Estimates from a network trained on simulations (not simulated directly)

With ML-HSEsol, we obtain for magnesium indium cobalt selenide (Mg24In2Co13Se13) (space group R3) a ΔHf of -0.58 eV/atom.

Calculations on Ga2SiTe5 (space group P4_3) with ML-r²SCAN+rVV10 yield a ΔHf of -0.23 eV/atom.

Calculations on Se migration by the vacancy mechanism in Mg4CdSe5 (space group I-4) (path: the easiest) with ML-r²SCAN+rVV10 on a learned potential's paths yield an E_mig of 1.22 eV.

With ML-r²SCAN, over all directions, we obtain for Cu2GeS3 (space group Fdd2) an electron effective mass of 0.147 m_0.

With ML-r²SCAN+rVV10, we obtain for Na5C2I4 (space group P2/m) a hole effective mass of 3.06 m_0.

With ML-r2SCAN meta-GGA, we obtain for the (100) Zr4BP3 surface (space group Pm-3m) a chlorine adsorption energy calculated with the r²SCAN functional of -1.69 eV.

Calculations on strontium dysprosium zinc oxide (SrDy2ZnO5) (space group I4/mcm) with ML-r2SCAN meta-GGA yield an electronic dielectric constant of 4.15.

Calculations on Ti-terminated Ti2GaC (0001) covered by Sb (0001) with ML-r²SCAN+rVV10 (remark: this method failed a lab check) yield a work of separation of 2.19 J/m2.

With ML-r²SCAN with HSE06 band edges, we obtain for HfRh3 on BP(001) (remark: this method failed a lab check) a barrier height ΦBn of 1.25 eV.

With ML-r²SCAN with HSE06 band edges, we obtain for Y2C deposited on SiGe (110) (remark: this method failed a lab check) a barrier height ΦBn of 0.61 eV.

Calculations on Li4Al2Ti5Nb4O25 (space group Cmc21) with ML-r2SCAN meta-GGA (remark: without LO-TO splitting) yield a top zone-centre optical mode of 964 1/cm.

With ML-HSE06 hybrid DFT, we obtain for interstitial Rb (Rb_i) in rubidium sodium scandium antimonide (Rb2NaScSb2) (space group Cmce) (remark: further charges may be stable) a (+1/0) donor level above the valence band of 1.73 eV.

With ML-HSE06 with spin–orbit coupling, we obtain for an AlAs/InxGa1−xP (x = 0.375) heterostructure grown on GaAs(001) (remark: this method failed a lab check) a barrier height for electrons going from AlAs to In0.375Ga0.625P of 0.11 eV.

Calculations on amorphous Sr45Si37Ni18 oxide with ML-r2SCAN meta-GGA (remark: a learned potential made the glass) yield an ε(0) of 10.0.

With ML-r²SCAN+rVV10, we obtain for amorphous Hf0.5Pb0.42Al0.08O1.54 (remark: a learned potential made the glass) a ΔE_form of -2.83 eV/atom.

Calculations on La2RuAl3 intermetallic (space group P6_3/mmc) with ML-r2SCAN meta-GGA yield an intraband plasma frequency of 2.81 eV.

Calculations on a Mg-on-Cu substitution (Mg_Cu) in calcium copper sulfide (CaCu2S2) (space group P-3m1) with ML-r²SCAN with HSE06 band edges (remark: further charges may be stable) yield a (+1/0) donor level above the valence band of 2.43 eV.

Calculations on crystalline V3NiC4 on amorphous HfO2 with 7 O/nm² between them with ML-r2SCAN meta-GGA (remark: a learned potential made the glass; this method failed a lab check) yield an effective work function of 4.50 eV.

With ML-r2SCAN meta-GGA, we obtain for the (10-1) surface of FrLi3S2 (space group C2/m) a surface energy per unit area of 0.30 J/m2.

Calculations on Pt7Cu deposited on Si (111) with ML-r2SCAN meta-GGA yield a γ_int of -3.39 J/m2.

With an ML model of a dielectric-dependent hybrid with spin–orbit coupling, we obtain for a PbSnO3/CaxPb1−xTiO3 (x = 0.5) heterostructure grown on PrScO3(001) (remark: this method failed a lab check) a barrier height for electrons going from PbSnO3 to Ca0.5Pb0.5TiO3 of -0.15 eV.

Calculations on palladium gold selenide (Pd5Au2Se) (space group I4/mmm) with ML-r2SCAN meta-GGA yield an incompressibility of 150 GPa.

With ML-r²SCAN+rVV10 with HSE06 band edges, we obtain for R-3m LiRhO2(0001) on Fm-3m GeTe(100) a barrier height for holes going from LiRhO2 to GeTe of -0.92 eV.

With ML-RPBE, we obtain for a (111) slab of MoZnAl2 intermetallic (space group P4/mmm) a DFT-RPBE adsorption energy E_ads of H of -0.42 eV.